Compound  Theory  Remark  Separation work [J m-2]
Pt₃Sn(111) on CaTiO₃(001)  ML-r2SCAN+rVV10  this method failed a lab check  0.90
Ir(111) on Zr-terminated Zr₂SnC(0001)  ML-r2SCAN+rVV10  this method failed a lab check  5.80